Estimates, from a fitted model

Columns: ML-estimated Young's modulus [GPa]; ML-estimated bulk modulus [GPa]; ML-estimated point of fusion [K]
Ta0.35Fe0.65: 281, 240, 2125
Hf<sub>3</sub>SiC<sub>2</sub>: 320, 200, 2973
Er<sub>0.667</sub>Lu<sub>0.667</sub>O<sub>7</sub>Si<sub>2</sub>Y<sub>0.0133</sub>Yb<sub>0.6537</sub>: 193, 150, 2190
Ti<sub>0.9</sub>Nb<sub>0.1</sub>C: 469, 250, 3146
TiHf<sub>4</sub>OSe<sub>4</sub>: 172, 130, 2124
HfZr<sub>4</sub>CN<sub>4</sub>: 404, 240, 3344
Na1.9Rb0.1O: 69, 50, 1199
Ru<sub>0.25</sub>Os<sub>0.75</sub>N<sub>0.91</sub>: 347, 370, 1874